Output of a DFT surrogate for materials that may not exist (not first-principles results):

With ML-r²SCAN, we obtain for YMgZr2 (P4mm) an interband contribution to ε_2 at 2 eV of 20.0. With ML-r²SCAN, we obtain for B20 manganese monogermanide a bulk-to-shear modulus ratio of 1.31. With ML-r2SCAN+rVV10, we obtain for a film of cubic MgPd(110) on Ruddlesden-Popper Ba2ZrS4(001) an interface dipole barrier of 1.42 eV. Calculations on WVO3 (P2_1/c) with ML-r2SCAN+U shifted to the HSE06 gap yield a linear absorption coefficient (direct transitions, 589 nm) of 21.1 per μm.